Q: What does ML-DD-RSH-CAM give for the Be_Te defect in CdZn2BeTe4 (space group No. 82) (remark: further charges may be stable)?
A: The (+/0) level relative to the valence band maximum is 1.14 eV.

Q: What does ML-r2SCAN meta-GGA give for the (001) surface of YSc3Ru4S4 (space group P2/m)?
A: The vacuum work function is 3.12 eV.

Task: estimate the ML-r2SCAN+rVV10 result for amorphous Si94Co6 oxynitride with 31% N (remark: a learned potential made the glass).
Answer: Young's modulus (Y) 119 GPa

Q: What does ML-r2SCAN+rVV10 give for the (10-11) surface of Hf6O3P6 (space group P63/m)?
A: The valence band maximum below the vacuum level is 5.11 eV.

Task: estimate the ML-HSE06 hybrid DFT result for Cu5SiAsS7 (space group No. 4).
Answer: estimated band gap 1.52 eV

Q: What does ML-r2SCAN+rVV10 give for the neutral V_Se defect in Tb4SnSe3 (space group No. 139) (Se-rich)?
A: The defect formation energy is 4.83 eV.

Q: What does ML-r2SCAN+rVV10 give for ZrSiSe/ML h-BN?
A: The unrelaxed separation energy per unit area is 0.27 J/m2.

Task: estimate the ML-r2SCAN+rVV10 result for Y12Sb6AsPS4 (space group No. 12).
Answer: ΔE_f -1.76 eV atom⁻¹

Q: What does ML-r2SCAN meta-GGA give for Ga4GeO4 (space group No. 36) (at 300 K)?
A: The phonon thermal conductivity of the isotopically pure crystal is 12.1 W/(m K).

Q: What does ML-HSE06 hybrid DFT give for FeF3 (space group No. 65)?
A: The optical permittivity ε_opt is 2.43.

Task: estimate the ML-r2SCAN meta-GGA result for BO0.91N0.39 glass (remark: a learned potential made the glass).
Answer: total dielectric constant (electronic + ionic) 4.12

Q: What does ML-DD-RSH-CAM give for Se vacancy in MgSe (space group F-43m) (remark: further charges may be stable)?
A: The acceptor ionization energy (0/−) is 4.40 eV.

Task: estimate the ML-r2SCAN meta-GGA result for Ti2AuGa (space group No. 194).
Answer: ħω_p 3.31 eV

Q: What does ML-r2SCAN+rVV10 give for Zn5H6N2Se (space group No. 15)?
A: The effective mass of electrons is 0.33 m_e.

Q: What does ML-r2SCAN+rVV10 give for Pmmn Ag3Sn(001) on Pnma PdGe(011) (remark: this method failed a lab check)?
A: The ideal work of separation (W_sep) is 1.63 J/m2.

Task: estimate the ML-r2SCAN+U+rVV10 result for the (1 0 0) facet of Tl2NaN5·H2O (space group No. 63) (from the bulk band edges).
Answer: valence band maximum below the vacuum level 4.98 eV

Task: estimate the ML-r2SCAN meta-GGA result for Pb4Zr3TiSe12 (space group I4mm).
Answer: estimated band gap 0.85 eV

Task: estimate the ML-r2SCAN meta-GGA result for Sr5TbAs3SeO5 (space group No. 8) (remark: 4f levels left out).
Answer: estimated band gap 0.74 eV

Task: estimate the ML-HSE06 hybrid DFT result for Tl2Mg2Be3F12 (space group No. 198).
Answer: estimated band gap 7.16 eV

Q: What does ML-r2SCAN+rVV10 give for Ti12Sb24Te56Se8 glass (at.%) (remark: a learned potential made the glass)?
A: The formation energy E_f is -0.18 eV atom⁻¹.

Task: estimate the ML-r2SCAN meta-GGA result for TaNiFePt (space group No. 148).
Answer: ħω_p 2.78 eV

Task: estimate the ML-r2SCAN meta-GGA result for SrMgPt2Al (space group No. 119).
Answer: ħω_p 5.33 eV

Task: estimate the ML-r2SCAN meta-GGA result for GaPO4 (space group P2221).
Answer: ΔE_f -2.31 eV atom⁻¹

Q: What does ML-r2SCAN meta-GGA give for (MgO)0.428(SiO2)0.335(Al2O3)0.156(TiO2)0.081 glass (remark: a learned potential made the glass)?
A: The energy of formation is -3.00 eV atom⁻¹.

Task: estimate the ML-r2SCAN meta-GGA result for BaCaV4N8 (space group No. 162).
Answer: κ_L (avg., isotopically pure, 300 K, r2SCAN-BTE) 6.6 W/(m K)

Q: What does ML-r2SCAN+rVV10 give for a stack of two Ge3Bi2Te6 monolayers (remark: this method failed a lab check)?
A: The work of adhesion (W_ad) is 0.328 J/m2.

Q: What does ML-r2SCAN+D3 give for Ge25Sb11Te14S50 glass (at.%) (remark: a learned potential made the glass)?
A: The energy of formation is -0.19 eV atom⁻¹.

Task: estimate the ML-r2SCAN+rVV10 result for the Au (001)–V2O5 (001) (shcherbinaite type) interface (remark: this method failed a lab check).
Answer: separation work 0.56 J/m2

Q: What does ML-DD-RSH-CAM give for the Zr_Au defect in K2AuP (space group No. 63) (remark: further charges may be stable)?
A: The (+/0) level relative to the valence band maximum is 1.22 eV.

Task: estimate the ML-r2SCAN meta-GGA result for the (0 0 1) facet of HfCuGe (space group No. 139).
Answer: vacuum work function 4.27 eV

Q: What does ML-r2SCAN+rVV10 give for KRbAs2PdSe6 (space group No. 2)?
A: The effective mass of electrons is 0.92 m_e.

Task: estimate the ML-r2SCAN meta-GGA result for Zr2Co7Si4B2 (space group P-62m).
Answer: B_0 229 GPa